Machine-learning estimates, not calculations

When cubic ZnSe2 (100) on top of tetragonal SrS2 (001) is calculated with estimated r²SCAN+rVV10, the separation work is 0.59 J m-2.
We ran estimated r²SCAN+rVV10 on monoclinic Sr2Ru3O10 (10-1) on top of L12 VRh3 (100) and found that its separation work is 4.2 J m-2.
We ran estimated r²SCAN+rVV10 on cubic TiRu (100) on top of rhombohedral NiS (11-20) and found that its separation work is 4.06 J m-2.
When monoclinic Cu2GeS3 (010) on top of cubic BaSnO3 (110) is calculated with estimated r²SCAN+rVV10, the separation work is 1.23 J m-2.
We ran estimated r²SCAN+rVV10 on hexagonal HfB2 (10-11) on top of cubic LaZn (111) and found that its separation work is 2.95 J m-2.
When rhombohedral NaYS2 (0001) on top of cubic GaAs (110) is calculated with estimated r²SCAN+rVV10, the separation work is 0.32 J m-2.
When full-Heusler Co2FeAl (111) on top of monoclinic NbSe3 (10-1) is calculated with estimated r²SCAN+rVV10, the separation work is 1.79 J m-2.
When tetragonal Ta3B2 (111) on top of tetragonal Pt2Si (112) is calculated with estimated r²SCAN+rVV10, the separation work is 4.01 J m-2.
We ran estimated r²SCAN+rVV10 on Fm-3m HoN(100) on C2/c BiO2(11-1) and found that its separation work is 1.75 J m-2.
When cubic Mo3Ge (110) on top of cubic Laves phase NdPt2 (110) is calculated with estimated r²SCAN+rVV10, the separation work is 4.07 J m-2.
When Ag(111) on Ta2Si(112) (CuAl2 structure) is calculated with estimated r²SCAN+rVV10 (remark: this method has passed no lab check, and failed one on pairs that react), the ideal work of separation (W_sep) is 2.52 J m-2.
We ran estimated r²SCAN+rVV10 on hexagonal NbN (10-10) on top of delafossite PtCoO2 (0001) and found that its separation work is 4.2 J m-2.
We ran estimated r²SCAN+rVV10 on body-centered cubic Na (110) on top of cubic FeNi3 (111) and found that its separation work is 1.52 J m-2.
We ran estimated r²SCAN+rVV10 on I41/amd Sn(110) on I-4 ZnIn2Se4(001) (remark: this method failed a lab check: work of separation) and found that its separation work is 1.02 J m-2.
When orthorhombic Ni2Si (001) on top of rhombohedral LiCoO2 (0001) is calculated with estimated r²SCAN+rVV10 (remark: this method failed a lab check: work of separation), the separation work is 1.53 J m-2.
When hexagonal HfB2 (0001) on top of monoclinic Te2O5 (001) is calculated with estimated r²SCAN+rVV10 (remark: this method failed a lab check: work of separation), the separation work is 4.1 J m-2.